Estimates for ideal, clean interfaces

At the ML-r2SCAN+rVV10 level, SrIn2O4(001) [Pnma] with a NdCd(110) [Pm-3m] overlayer (remark: this method failed a lab check: work of separation) shows a work of separation of 2.05 J/m². According to ML-r2SCAN+rVV10, Cmcm NaAlF4(010) on F-43m HfPdSn(110) has a work of separation of 0.47 J/m². According to ML-r2SCAN+rVV10, Pnma LaInO3(100) on Fd-3m Ge(100) has a work of separation of 1.23 J/m². According to ML-r2SCAN+rVV10, Ni2Si(100) [Pnma] with a Ru(10-11) [P6_3/mmc] overlayer has a work of separation of 4.54 J/m². According to ML-r2SCAN+rVV10, FeP2(010) [Pnnm] with a GeSb2Te4(0001) [R-3m] overlayer has a work of separation of 0.39 J/m². According to ML-r2SCAN+rVV10, Pm-3m VIr3(111) on Fm-3m Rh2P(111) has a work of separation of 3.51 J/m². According to ML-r2SCAN+rVV10, a film of NiAl(110) on scheelite-type CaWO4(112) (remark: this method failed a lab check: a work of adhesion's change between two substrates) has a work of separation of 0.65 J/m². At the ML-r2SCAN+rVV10 level, I4/mmm HfH2(112) on Immm V3B4(001) shows a work of separation of 3.54 J/m².